Estimated by a model fitted to DFT

With ML-estimated r2SCAN+rVV10, we obtain for cubic LuPd(110) covered by rhombohedral Bi(011̄2) an interface separation energy of 1.7 J/m².

With ML-estimated r2SCAN+rVV10, we obtain for Fm-3m LaS(100) on I-4 Zr3Te(100) an interface separation energy of 1.7 J/m².

With ML-estimated r2SCAN+rVV10, we obtain for I4/mmm Ba3In2O6(001) on Pm-3m UO3(100) an interface separation energy of 1.2 J/m².

Calculations on hexagonal LaGa₂(101̄1) covered by CsCl-type HoHg(110) with ML-estimated r2SCAN+rVV10 yield an interface separation energy of 2 J/m².

With ML-estimated r2SCAN+rVV10, we obtain for monoclinic XeF₄(102̄) covered by cubic ZnSe(110) an interface separation energy of 0.7 J/m².

Calculations on PbFCl-type BaHBr(001) covered by tetragonal RbAlF₄(001) with ML-estimated r2SCAN+rVV10 yield an interface separation energy of 0.1 J/m².

Calculations on Ti(0001) on HfSiO4(101) (zircon structure) with ML-estimated r2SCAN+rVV10 (remark: this method failed a lab check: a work of adhesion's change between two substrates) yield a work of interfacial separation per unit area of 2.4 J/m².

With ML-estimated r2SCAN+rVV10, we obtain for fcc Co(100) covered by B20 PdGa(100) an interface separation energy of 3.5 J/m².

With ML-estimated r2SCAN+rVV10, we obtain for RuAl(110) on Ti2N(110) (anti-rutile structure) (remark: this method has passed no lab check, and failed one on pairs that react) a work of interfacial separation per unit area of 3.6 J/m².

With ML-estimated r2SCAN+rVV10, we obtain for Fm-3m ZrN(100) on Fm-3m CoSi2(111) an interface separation energy of 2.4 J/m².

Calculations on trigonal CaZn₂P₂(0001) covered by fcc Ag(100) with ML-estimated r2SCAN+rVV10 (remark: this method failed a lab check: work of separation) yield an interface separation energy of 1.2 J/m².

Calculations on c-BN(110) covered by hexagonal MgB₂(101̄1) with ML-estimated r2SCAN+rVV10 (remark: this method failed a lab check: work of separation) yield an interface separation energy of 1.1 J/m².

Calculations on trigonal CaMg₂N₂(101̄1) covered by hexagonal NbN(101̄0) with ML-estimated r2SCAN+rVV10 (remark: this method failed a lab check: work of separation) yield an interface separation energy of 1 J/m².

Calculations on hexagonal FeSn(101̄0) covered by cubic Ba₃SnO(110) with ML-estimated r2SCAN+rVV10 yield an interface separation energy of 1 J/m².

Calculations on half-Heusler NbFeSb(100) covered by cubic BaSnO₃(100) with ML-estimated r2SCAN+rVV10 yield an interface separation energy of 2.4 J/m².

Calculations on hexagonal NbAu₂(101̄1) covered by fcc Rh(100) with ML-estimated r2SCAN+rVV10 yield an interface separation energy of 4.6 J/m².

With ML-estimated r2SCAN+rVV10, we obtain for tetragonal CdGeAs₂(110) covered by cubic NaF(100) an interface separation energy of 0.2 J/m².

Calculations on Pm-3m LuPd(110) on P41212 Ti5Si4(101) with ML-estimated r2SCAN+rVV10 yield an interface separation energy of 2.9 J/m².

Calculations on tetragonal CdSnAs₂(100) covered by α-Pt₂Si(100) with ML-estimated r2SCAN+rVV10 (remark: this method failed a lab check: work of separation) yield an interface separation energy of 1.7 J/m².

Calculations on perovskite YScO₃(110) covered by monoclinic TaTe₂(201̄) with ML-estimated r2SCAN+rVV10 (remark: this method failed a lab check: work of separation) yield an interface separation energy of 0.5 J/m².

Calculations on orthorhombic Pd₃S(001) covered by cubic LuMg(110) with ML-estimated r2SCAN+rVV10 yield an interface separation energy of 3.7 J/m².

Calculations on cubic LuRh₂(100) covered by hcp Os(0001) with ML-estimated r2SCAN+rVV10 yield an interface separation energy of 4.3 J/m².

With ML-estimated r2SCAN+rVV10, we obtain for CsCl-type SmRh(111) covered by body-centered tetragonal In(110) an interface separation energy of 2.6 J/m².

With ML-estimated r2SCAN+rVV10, we obtain for P63/mmc Co(0001) on Cmcm SrSn(010) an interface separation energy of 1.6 J/m².